Estimates, from a fitted model

For each compound: ML-estimated band gap [eV]; ML-estimated formation energy [eV/atom]
Cd0.28Hg0.72Se: 0.48, -0.35
ordered ZnTe0.5S0.5 (No. 186): 2.53, -0.80
K3AlIr2Br4O5: 1.62, -1.6
Sc0.5Yb0.5InTe3: 0.60, -0.9
CaNb2P2O11: 3.51, -2.9
GeAsBS: 1.43, -0.28
RbSm(TeO3)2: 3.52, -2.0
BiI0.09Br0.91: 0.31, -0.49
Ba3Hf2S7: 1.50, -2.1
InP0.68Sb0.32: 0.79, -0.27
YRbBeTe3: 1.95, -1.2
CaLu2Te4: 1.55, -1.6
BiOF0.74Br0.26: 3.19, -1.7
TeSI: 1.53, -0.02
Mn2CoV2O8: 1.69, -2.2
Cs4Ba3Mn3Fe12O26: 1.85, -2.0
AsRhO4: 1.91, -1.2
Ca0.7Mn0.3Te: 2.14, -1.4
In0.09Ga0.91N: 2.94, -0.65
Sr2GaTa0.98Os0.02O6: 3.82, -3.1
AgCuGa0.05In1.95S4: 1.58, -0.57
CsYGeS4: 3.26, -1.5
Gd0.96Sr0.04H3O3: 5.74, -2.1
Cs2Sn0.91In0.1I5.9: 1.21, -1.1
Ba2BiAsO6: 3.02, -2.3
Na0.7Cs0.3BiO2: 2.69, -1.5
Ti0.05V0.95O2: 0.74, -2.5
MgZn1.84Co0.16Te3: 2.28, -0.69
BeH8SeO8: 5.89, -1.2
Zn0.05Cd0.95Se (F-43m): 1.74, -0.71
Ge0.96Si0.04Te: 0.68, -0.21
Ba2MgTe3: 2.63, -1.7